Values estimated by a neural network for possibly hypothetical materials:

* Li4CaSb2 (space group R-3m): ML-r2SCAN+rVV10 F_vib including zero-point energy at 100 K 37 meV/atom